## GeTcO4 (space group Cmmm)
ML-r2SCAN results
formation energy from the elements: -1.73 eV per atom

## non-crystalline Si0.21Sb0.11Te0.57Se0.11
an ML model of a learned potential results
volumetric mass density: 4.62 g/cm^3

## Mg3Ga4Ag8O7 (space group I4/m), (130) surface
ML-r2SCAN results
E_vac − EF: 4.05 eV

## AgZr on amorphous HfO2 with 2 O/nm² between them
ML-r2SCAN results
remark: a learned potential made the glass; this method failed a lab check
effective work function: 3.65 eV

## Y5Cd4Si (space group Pc), (11-1) surface
ML-r2SCAN results
E_vac − EF: 3.41 eV

## YSnO2N (space group P2_1)
ML-r2SCAN results
hole effective mass: 2.77 m_e

## Ag2MgSiS4 (space group Pmn2_1), neutral S vacancy, under sulfur-rich conditions
ML-r2SCAN results
defect formation energy: 2.62 eV

## 1T-TaS2–1L PtS2 interface
ML-r²SCAN+rVV10 with HSE06 band edges results
remark: this method failed a lab check
ΦBn: 0.96 eV

## KNbO3/PbSnO3 heterojunction on K0.5Na0.5NbO3(001)
an ML model of a dielectric-dependent hybrid + spin-orbit coupling results
remark: this method failed a lab check
ΔEv (first layer relative to the second layer): -0.48 eV

## orthorhombic Pd2B(101)/tetragonal Cu2ZnGeTe4(001)
ML-r²SCAN+rVV10 with HSE06 band edges results
remark: this method failed a lab check
ΦBn: 0.17 eV

## tetragonal TiAl(101)/cubic CaO(100), coincidence cell 2
ML-r²SCAN+rVV10 with HSE06 band edges results
remark: this method failed a lab check
ΦBn: 1.51 eV

## Ca10PdPtPb8 (space group P6/mmm)
ML-r2SCAN results
formation energy from the elements: -0.67 eV per atom